# ML estimates for possibly hypothetical materials (not first-principles results)

Q: What does ML-HSE06 give for orthorhombic CdLi2O4Si (Pmn21, orthorhombic)?
A: The high-frequency dielectric constant is 2.94.